ML-r2SCAN+rVV10 and r2SCAN gives F7 Pb1 Sc1 (P-1, #2) a ⟨ħω_LO⟩ of 48 meV.
ML-r²SCAN gives Cd1 Cu2 O6 Se1 (P-1, #2) a ⟨ħω_LO⟩ of 41 meV.
ML-r2SCAN+rVV10 and r2SCAN gives Ca1 Ni8 O21 Ta4 Zr1 (Pnma, #62) a ⟨ħω_LO⟩ of 68 meV.
ML-r2SCAN+rVV10 and r2SCAN gives Cs1 S1 Se1 Y1 (P6₃mc, #186) a ⟨ħω_LO⟩ of 30 meV.
ML-r2SCAN+rVV10 and r2SCAN predicts that Ca2 Pb2 Se5 Sn1 (P-1, #2) has a ⟨ħω_LO⟩ of 19 meV.
ML-r²SCAN gives TlAcTeO6 (P-31c) a ⟨ħω_LO⟩ of 49 meV.
ML-r²SCAN predicts that Cu1 Li4 O6 Os1 (C2, #5) has a ⟨ħω_LO⟩ of 64 meV.
ML-r²SCAN gives Nb1 Rh2 Sn2 Ta1 (Pm, #6) a ⟨ħω_LO⟩ of 31 meV.
ML-r²SCAN predicts that Na2 O6 Pb1 Te1 (P2₁/c, #14) has a ⟨ħω_LO⟩ of 55 meV.
ML-r²SCAN predicts that Ba1 Ga2 Na2 O7 Zr1 (Pnma, #62) has a ⟨ħω_LO⟩ of 54 meV.
ML-r2SCAN+rVV10 and r2SCAN gives I3 In2 Na1 (Immm, #71) a ⟨ħω_LO⟩ of 13 meV.
ML-r2SCAN+rVV10 and r2SCAN predicts that BaY2GaBr11 (P2) has a ⟨ħω_LO⟩ of 19 meV.
ML-r²SCAN predicts that Be1 Cd1 Te2 (I-42d, #122) has a ⟨ħω_LO⟩ of 27 meV.
ML-r²SCAN predicts that Al1 C1 O1 Y1 (P6₃mc, #186) has a ⟨ħω_LO⟩ of 74 meV.
ML-r²SCAN gives Ca2 Cr1 N4 Zn1 (Pmn2₁, #31) a ⟨ħω_LO⟩ of 59 meV.
ML-r²SCAN gives Cd1 S2 Zn1 (Pna2₁, #33) a ⟨ħω_LO⟩ of 38 meV.
ML-r²SCAN gives N1 Te3 Y3 (P2₁/c, #14) a ⟨ħω_LO⟩ of 28 meV.
ML-r²SCAN predicts that Ge1 O8 Zr3 (I-42m, #121) has a ⟨ħω_LO⟩ of 72 meV.
ML-r²SCAN predicts that yttrium oxyselenide (P-3m1, #164) has a ⟨ħω_LO⟩ of 55 meV.
ML-r2SCAN+rVV10 and r2SCAN gives Ba3 O15 Sn4 Zn3 Zr1 (P-3m1, #164) a ⟨ħω_LO⟩ of 52 meV.
ML-r2SCAN+rVV10 and r2SCAN predicts that Cl7 K1 Sn3 (R-3m, #166) has a ⟨ħω_LO⟩ of 21 meV.
ML-r2SCAN+rVV10 and r2SCAN predicts that Ag3 H1 S2 (R-3m, #166) has a ⟨ħω_LO⟩ of 21 meV.
ML-r²SCAN predicts that lanthanum oxyselenide (P-3m1, #164) has a ⟨ħω_LO⟩ of 49 meV.
ML-r²SCAN gives Ge3 Mg2 O14 Si3 (R32, #155) a ⟨ħω_LO⟩ of 76 meV.
ML-r²SCAN gives Be5 Se1 Te6 Zn2 (Cm, #8) a ⟨ħω_LO⟩ of 42 meV.
ML-r²SCAN predicts that Ga2 Os1 (Fddd, #70) has a ⟨ħω_LO⟩ of 27 meV.
ML-r2SCAN+rVV10 and r2SCAN predicts that Ag1 Cd2 Ga1 S2 Se2 (Cm, #8) has a ⟨ħω_LO⟩ of 26 meV.
ML-r²SCAN predicts that F2 Mg2 O3 Se1 (Pnma, #62) has a ⟨ħω_LO⟩ of 68 meV.
ML-r²SCAN gives SrHg5Se6 (C2/m) a ⟨ħω_LO⟩ of 12 meV.
ML-r²SCAN gives KCaGaF6 (P-31c) a ⟨ħω_LO⟩ of 40 meV.
ML-r²SCAN predicts that F2 O1 Pb2 (P4₂/nmc, #137) has a ⟨ħω_LO⟩ of 40 meV.
ML-r2SCAN+rVV10 and r2SCAN gives SnH5C2NbO3 (Cc) a ⟨ħω_LO⟩ of 42 meV.